Machine-learning estimates, not calculations

Compound, Space group, System, Method, Remark, Result
4H-SiC, P63mc, "Al on C's site next to vanadium (V, which isn't a vacancy) on Si's site", ML-estimated HSE06 hybrid DFT, shallow levels aren't counted, (-/2-) CTL above the VBM 2.97 eV
baddeleyite-type HfO2, -, Fe-F pair (Fe_Hf–F_i), ML-HSE06 hybrid DFT, shallow levels aren't counted, (+/0) CTL above the VBM 0.58 eV
theta-Al2O3, -, Ga-Fe pair (Ga_Al–Fe_i), ML-HSE06 hybrid DFT, shallow levels aren't counted, (2+/+) CTL above the VBM 2.02 eV
Si-I, -, Fe-Mn pair (Fe_i–Mn_i), ML-HSE06 hybrid DFT, shallow levels aren't counted, (2+/+) CTL above the VBM 0.34 eV
HfZrO4, Pc, "B on Zr's site next to La on Hf's site, an ordered alloy", ML-estimated HSE06 hybrid DFT, shallow levels aren't counted, (0/2-) CTL above the VBM 1.49 eV
BN, F-43m, Re on B's site next to Zn on B's site, surrogate HSE06 hybrid DFT, shallow levels aren't counted, (0/-) CTL above the VBM 4.52 eV